B3AsO6 (space group C2/c), (11-3) surface, from the bulk band edges; ML-HSE; E_vac − E_VBM 8.53 eV
Na₂MnRh₂Se₆(001) slab (space group C2/m), from the bulk band edges; ML-r²SCAN; E_vac − E_VBM 2.89 eV